HfGa₂Al in P4/mmm, tetragonal by ML-r2SCAN meta-GGA => L* 77.9
U₈Ti₄Cr₃W₉ in P1, triclinic by ML-r2SCAN meta-GGA => L* 81.9
YbZr₂Ag in P4mm, tetragonal by ML-r2SCAN meta-GGA => L* 81.5
Sr2S4MgBi3 in P-4m2 by ML-r2SCAN+rVV10 => L* 61.2